# ML estimates for real and hypothetical materials

Formula, Symmetry, System, Functional, Remark, Result
Zn4Pd4Y3, "I-43m, #217", -, ML-r²SCAN, -, predicted E_gap 0.00 eV
Bi2ErO4Br, "P4/mmm, #123", "migration of the Bi vacancy, ion charge: 2, path: the easiest", ML-r2SCAN on a learned potential's paths, -, migration barrier 2.09 eV
Mg3LiKO4, "P-1, #2", (101) facet, ML-r²SCAN, -, surface energy per unit area 0.85 J/m²
CrCuCaS3, "P21/m, #11", -, ML-r2SCAN+rVV10, -, formation energy per atom -1.30 eV atom⁻¹
crystalline PtMoC2 on amorphous HfO2 with 7 O/nm² between them, -, -, ML-r²SCAN, a learned potential made the glass; this method failed a lab check, "effective gate work function φm,eff 4.79 eV"
"Fm-3m BaTe(100) deposited on F-43m GaAs(100), fit 2", -, -, ML-r2SCAN+rVV10, this method failed a lab check, work of separation per unit area 0.55 J/m²
RuTaAs, "F-43m, #216", "(100) facet, from the bulk band edges", ML-r²SCAN, -, ionization potential 4.28 eV
ScSb, "R-3m, #166", -, ML-r2SCAN+rVV10, -, rigidity modulus 36.0 GPa
"InGaP (In fraction 0.0625)/Al0.25Ga0.75As0.25P0.75, coherently strained to (001)-oriented GaAs", -, -, ML-HSE06 with spin–orbit coupling, this method failed a lab check, valence band discontinuity ΔEv (positive if higher in In0.0625Ga0.9375P) 0.05 eV
LiSbSe2, Cc, "Sb on Se's site, in the growth that favours it most", ML-r2SCAN with HSE06 band edges, further charges may be stable, midgap formation energy 0.96 eV
Pd5In3/AlGaSb2(001) stack, -, -, ML-r2SCAN with HSE06 band edges, this method failed a lab check, electron Schottky barrier 0.45 eV
EuK3Br6, "R3, #146", -, ML-HSE06, -, predicted E_gap 1.80 eV
MgSi7PdAu7, "F-43m, #216", (110) facet, ML-RPBE, -, nitrogen adsorption energy calculated with the RPBE functional -0.20 eV
ZrY4C4, "I4/m, #87", (231) facet, ML-r²SCAN, -, surface energy per unit area 1.21 J/m²
Cd2Ti7ZrMg14O32, "C2/m, #12", "(001) facet, from the bulk band edges", ML-r²SCAN, -, ionization potential 5.91 eV
ScPt3/GaAs(001) stack, -, -, ML-r2SCAN with HSE06 band edges, this method failed a lab check, electron Schottky barrier 0.54 eV
MoYSbO7, "P-3, #147", -, ML-HSE06, -, predicted E_gap 4.05 eV
Zr2ZnBaN4, "Cmcm, #63", -, ML-r²SCAN, -, rigidity modulus 94 GPa
amorphous silicon barium aluminum oxynitride (Si0.76Ba0.18Al0.06O1.392N0.265), -, -, ML-r2SCAN+rVV10, a learned potential made the glass, E-modulus 74 GPa
Ge2P2Se6, "R3m, #160", -, ML-r2SCAN+rVV10, without LO-TO splitting, maximum zone-center phonon frequency (no LO-TO splitting) 405 cm-1
BaPtSi, Pnma, (201) surface, ML-r²SCAN, -, work function φ 2.65 eV
VNiNdCaO6, "P21, #4", -, "ML-r2SCAN+U, with HSE06's ε∞", -, εs 23.7
IrRh4Zr, "Cmmm, #65", -, ML-r²SCAN, -, compression modulus 258 GPa
Mo3MgO10, "P21/c, #14", O_i center, ML-r2SCAN with HSE06 band edges, further charges may be stable, transition level ε(+1/0) measured from the VBM 1.85 eV
VHoO4, "P21, #4", (010) facet, ML-r2SCAN+rVV10, 4f levels left out, ionization potential 7.85 eV
BiInTeO6, P321, -, ML-r²SCAN, -, r2SCAN-calculated ε_inf 4.75
amorphous tantalum silicon yttrium oxynitride (Ta0.43Si0.38Y0.19O1.905N0.143), -, -, ML-r²SCAN, a learned potential made the glass, ΔE_form -2.95 eV atom⁻¹
amorphous Ga15Zn12Se73, -, -, ML-r²SCAN, a learned potential made the glass, DC dielectric constant 11.5
Ti2CaO5, "Pbam, #55", Al_Ti center, ML-HSE06, further charges may be stable, transition level ε(0/-1) measured from the VBM 0.92 eV
a-Se0.69Ga0.19Si0.12, -, -, ML-HSE06, a learned potential made the glass, predicted bandgap energy with band tails omitted 2.28 eV
Pd, Fm-3m, dilute Sc solute, ML-r²SCAN, -, dissolution energy from the elemental solute -3.69 eV
"Ba0.5Pb0.5TiO3/LaGaO3, coherently strained to (001)-oriented SrTiO3", -, -, an ML model of a dielectric-dependent hybrid with spin–orbit coupling, this method failed a lab check, conduction band discontinuity ΔEc (positive if higher in LaGaO3) 2.16 eV